Task: estimate the ML-r2SCAN result for ScMoO4F [P21/c, no. 14].
Answer: effective hole mass 4 m_e